Neither calculated nor measured, every value below is a machine-learned model's estimate of what the named method would find. Some random noise has been added.

ML-estimated r2SCAN predicts the segregation energy (energy change on moving the dopant from inside the semiconductor to its most stable interface site) for an interface between TaS2 and Si(001) containing Ni at an interstitial site (remark: an idealized interface) to be -1.0 eV.
Checked the ML-estimated HSE06 neutral-pair binding energy for a defect pair in tetragonal SrTiO3 with Cr at a site normally held by Sr next to an interstitial F atom and got 4.7 eV.
The entry for the Ir(111)/Sr2TiO4(001) (K2NiF4 structure) interface after the addition of 8.0 atoms of O per square nanometre (remark: not checked against measurements) records the ML-estimated r2SCAN work of separation after relaxation as about 0.7 J/m2.
The entry for an interstitial Fe atom at the junction of alpha-FeSi2 and Si(001) (remark: an idealized interface) records the ML-estimated r2SCAN interfacial segregation energy (energy at the preferred interface site, taking the semiconductor interior as zero) as -2.88 eV.
The entry for the Mg2V cluster in Ge after capturing Pd at an interstitial site records the ML-estimated HSE06 incremental binding energy (separate cluster and interstitial minus the combined complex, all neutral) as 1.6 eV.
Property: dopant segregation energy (best interface site relative to the semiconductor interior, negative if the interface is preferred); system: the NbAu2 (relaxed from COD 1510446)/Si(001) heterointerface hosting an extra Au atom between lattice sites (remark: an idealized interface); ML-estimated r2SCAN value: -2.3 eV.
In ML-estimated HSE06, the defect binding energy (pair and separate parts all uncharged, positive means bound) associated with the nearest-neighbour configuration of one N atom in place of a host As atom and B occupying one Ga site in GaAs (F-43m) is -0.36 eV.
ML-estimated r2SCAN+rVV10 | Pd(111)/ζ-Fe2N-type Mo2C(111) with C at 0.40 monolayer coverage between film and substrate (remark: this method has passed no lab check, and failed one on pairs that react) | work of separation | 3.0 J/m²
In this work, the work of separation (relaxed, with the impurity staying on whichever surface gives the lower energy) for the TiN(001)/Ti-ended 312 MAX-type Ti3SiC2(0001) interface with 7.2e14 atoms/cm² of B (remark: this method has passed no lab check, and failed one on pairs that react) at the ML-estimated r2SCAN+rVV10 level is about 3.6 J/m2.
ML-estimated HSE06 puts the pair stabilization energy (energy saved by combining two neutral defects into a neutral complex) for an extra Au atom between lattice sites with the Pd-on-Ge substitution as its nearest neighbour in SiGe, ordered as zinc blende (the real alloy is random) at about 2.19 eV.
Based on ML-estimated HSE06, the binding energy (drop in energy from two distant neutral defects to one neutral pair) for Cr at an interstitial site with a single Si vacancy as its nearest neighbour in SiC (F-43m) is estimated at 9.0 eV.
Property: interfacial segregation energy (energy at the preferred interface site, taking the semiconductor interior as zero); system: Te substituting for Si at the interface between amorphous B0.9Hf0.1O1.55 and Si(001) (remark: an idealized interface; a learned potential made the glass); ML-estimated r2SCAN value: about -0.8 eV.
Evaluating the segregation energy (negative when the best interface site is more stable than a site inside the semiconductor) for the Mo/Si(110) interface with N on the Si sublattice (remark: an idealized interface) with ML-estimated r2SCAN gives about -2.1 eV.
ML-estimated r2SCAN puts the segregation energy per dopant atom for In occupying one Si site at the boundary between Si(001) and a film of WGe2 (remark: an idealized interface) at -1.1 eV.
If you need the neutral-pair binding energy for the Mg_Sn substitutional defect and the P_O substitutional defect side by side in SnO2, ML-estimated HSE06 gives 4.3 eV.
With exchange and correlation described by ML-estimated HSE06, the pair dissociation energy (energy needed to split the neutral pair into isolated neutral defects) for a complex of interstitial Au and the Ag_i defect at nearest-neighbour separation in hafnon, HfSiO4 is 3.72 eV.
